Machine-learning estimates, not calculations

compound & method & remark & work of separation [J/m²] \\
\hline
C2/c LiTa3O8(110) on R-3m RbLuO2(10-14) & ML-predicted r2SCAN+rVV10 & - & 0.7 \\
Ti6O(0001)/FeNi3(111) & ML-predicted r2SCAN+rVV10 & - & 5.26 \\
rhenium(0001)/CuAl(001) & ML-predicted r2SCAN+rVV10 & - & 3.55 \\
Fm-3m ZrN(100) on P63/mmc PtSn(10-11) & ML-predicted r2SCAN+rVV10 & - & 2.47 \\
Pm-3m YZn(111) on Pm-3m Ti3InN(111) & ML-predicted r2SCAN+rVV10 & - & 2.67 \\
Sr2GeSe4(100)/hafnium triselenide (001) & ML-predicted r2SCAN+rVV10 & - & 0.3 \\
niobium(110)/AuSn4(110) & ML-predicted r2SCAN+rVV10 & - & 2.79 \\
Fm-3m CeO2(110) on P42/mnm SnO2(110) & ML-predicted r2SCAN+rVV10 & - & 1.31 \\
TiIr3(100)/platinum(100) & ML-predicted r2SCAN+rVV10 & - & 6.87 \\
P-31c Ti3O(10-10) on Fm-3m Pb(100) & ML-predicted r2SCAN+rVV10 & - & 2.3 \\
cobalt(II) fluoride (100)/zinc antimonate (100) & ML-predicted r2SCAN+rVV10 & - & 2.11 \\
Fm-3m NiSi2(110) on Fm-3m ScSb(100) & ML-predicted r2SCAN+rVV10 & - & 1.15 \\
barium trisulfide (001)/scandium(III) telluride (001) & ML-predicted r2SCAN+rVV10 & - & 0.49 \\
CoPt(101)/titanium monoboride (001) & ML-predicted r2SCAN+rVV10 & - & 4.12 \\
thallium iodide (001)/barium chloride (100) & ML-predicted r2SCAN+rVV10 & - & 0.44 \\
Pb(111) on B-ended NbB2(0001) (aluminium diboride structure) & ML-predicted r2SCAN+rVV10 & this method has passed no lab check, and failed one on pairs that react & 1.66 \\
HoRh(100)/actinium oxide (0001) & ML-predicted r2SCAN+rVV10 & this method failed a lab check: work of separation & 1.69 \\
barium magnesium tungstate (100)/rhombohedral alumina(0001) & ML-predicted r2SCAN+rVV10 & - & 2.23 \\
thorium monotelluride (111)/chromium aluminum carbide (0001) & ML-predicted r2SCAN+rVV10 & - & 2.88 \\
iridium(110)/zinc oxide (11-20) & ML-predicted r2SCAN+rVV10 & this method failed a lab check: work of separation & 2.17 \\
α-W(110)/RbTmS2(0001) & ML-predicted r2SCAN+rVV10 & this method failed a lab check: work of separation & 0.32 \\
Pm-3n V3Ge(110) on Pbcn AlTaO4(010) & ML-predicted r2SCAN+rVV10 & this method failed a lab check: work of separation & 2.44 \\
AlB2-type yttrium disilicide (10-11)/magnesium sulfide (100) & ML-predicted r2SCAN+rVV10 & this method failed a lab check: work of separation & 0.41 \\
pentatantalum trisilicide (211)/lithium(100) & ML-predicted r2SCAN+rVV10 & - & 2.2 \\
aluminum(100)/dirhodium phosphide (110) & ML-predicted r2SCAN+rVV10 & - & 3.32 \\
cadmium telluride (100)/cubic strontium zirconate (100) & ML-predicted r2SCAN+rVV10 & - & 0.69 \\
LaRu2(100)/calcium orthogermanate (010) & ML-predicted r2SCAN+rVV10 & this method failed a lab check: work of separation & 1.54 \\
boron suboxide (10-11)/silver chloride (100) & ML-predicted r2SCAN+rVV10 & - & 1.6 \\
copper gallium sulfide (110)/hafnium oxide (010) [Pbca] & ML-predicted r2SCAN+rVV10 & - & 1.31 \\
Nb3Au(110)/tungsten monoboride (001) & ML-predicted r2SCAN+rVV10 & - & 4.81 \\
ferroelectric orthorhombic zirconia(100)/thallium hexachloroplatinate (100) & ML-predicted r2SCAN+rVV10 & - & 0.33 \\
P63/mmc Re(10-10) on P4/nmm Ta2Se(001) & ML-predicted r2SCAN+rVV10 & - & 1.5 \\